Approximate values from a learned model for real and hypothetical materials

ML-DFT-r2SCAN run on EuMgPd in Pnma finished: hydrostatic bulk modulus = 52 GPa
ML-DFT-r2SCAN run on ScMoSb2 in Amm2 finished: hydrostatic bulk modulus = 97 GPa
ML-r2SCAN+rVV10 run on Au2TaTe4 in P-42m finished: hydrostatic bulk modulus = 26 GPa
ML-DFT-r2SCAN run on LaNi2In in Pmma finished: hydrostatic bulk modulus = 80 GPa
ML-DFT-r2SCAN run on Hf2NbBi in P4/mmm finished: hydrostatic bulk modulus = 117 GPa
ML-r2SCAN+rVV10 run on (CH4)2TcBr6 in Fm-3m finished: hydrostatic bulk modulus = 16 GPa
ML-DFT-r2SCAN run on Y3ScP4 in Pm-3m finished: hydrostatic bulk modulus = 93 GPa
ML-r2SCAN+rVV10 run on BaZn2P2 in P-3m1 finished: hydrostatic bulk modulus = 65 GPa
ML-r2SCAN+rVV10 run on Bi2CaF12 in P-1 finished: hydrostatic bulk modulus = 18 GPa
ML-r2SCAN+U run on K2CrMoSF9 in Cmcm finished: hydrostatic bulk modulus = 29 GPa
ML-DFT-r2SCAN run on Ta8NbW2 in C2/m finished: hydrostatic bulk modulus = 216 GPa
ML-DFT-r2SCAN run on MgTiSc2 in P4/mmm finished: hydrostatic bulk modulus = 58 GPa
ML-DFT-r2SCAN run on Li4InBO6 in P2/c finished: hydrostatic bulk modulus = 86 GPa
ML-r2SCAN+U run on NiW3(AsO4)6 in P1 finished: hydrostatic bulk modulus = 47 GPa
ML-r2SCAN+rVV10 run on beta-K2SO4-type rubidium tetrabromozincate finished: hydrostatic bulk modulus = 15 GPa
ML-DFT-r2SCAN run on RuCuZn in P4/nmm finished: hydrostatic bulk modulus = 176 GPa
ML-DFT-r2SCAN run on Ti13Si3B12AuC3 in P1 finished: hydrostatic bulk modulus = 217 GPa
ML-DFT-r2SCAN run on Ca2Ag6ZnGa in R-3m finished: hydrostatic bulk modulus = 62 GPa
ML-DFT-r2SCAN run on Si3AsRuPt12Rh2 in Pmmn finished: hydrostatic bulk modulus = 242 GPa
ML-r2SCAN+rVV10 run on Ca2LaN2 in R-3m finished: hydrostatic bulk modulus = 46 GPa
ML-DFT-r2SCAN run on LaGaRhCu in R3m finished: hydrostatic bulk modulus = 86 GPa
ML-DFT-r2SCAN run on Y4Ni3Sn in Pmm2 finished: hydrostatic bulk modulus = 74 GPa
ML-DFT-r2SCAN run on Nb6ZnSn in Cmmm finished: hydrostatic bulk modulus = 164 GPa
ML-DFT-r2SCAN run on Na2F in P-3m1 finished: hydrostatic bulk modulus = 20 GPa